Machine-learning estimates, not calculations

Within ML-estimated DFT-HSE06, a Li interstitial defect paired with a N-for-Si substitution in 4H-SiC is found to have a pair binding energy for neutral defects (energy released on pairing) of 2.63 eV. Within estimated DFT-HSE06, a missing O atom paired with an I-for-O substitution in monoclinic HfO2 [#14] is found to have a pair binding energy for I(O)^+ + v(O)^0 ⇌ (I(O)–v(O))^+ (energy released on pairing) of 1.01 eV.